However they are worded, all statements below give machine-learned estimates of the named method's results, not calculations or measurements. Some random noise has been added.

Note that the ML-DFT-HSE06 binding energy Eb (positive = bound) for neutral pair from neutral constituents for Sr(Hf)–Ti(Si) in hafnon (hafnium silicate) is 0.5 eV.
For a vacancy of In next to Li on In's site in CuAu-I ordered InGaAs2 (P-4m2, an ordered alloy), we find the ML-DFT-HSE06 binding energy (positive if they attract) (between neutral defects) to be about 0.30 eV.
As for Sb on In's site next to Sb on In's site in bixbyite In2O3 (Ia-3), the pair binding energy (neutral pair from neutral constituents, energy cost of separating the pair) with ML-DFT-HSE06 comes out at -0.35 eV.
Entry for a Si dopant on an O site next to an Au interstitial defect in monoclinic hafnium dioxide (No. 14): ML-DFT-HSE06 binding energy (positive if they attract) (between neutral defects) = about 1.8 eV.
In the ML-DFT-HSE06 description of interstitial Na next to interstitial S in 2H-MoS2 (P63/mmc), the E_bind (energy released on pairing) for neutral pair from neutral constituents is 0.6 eV.
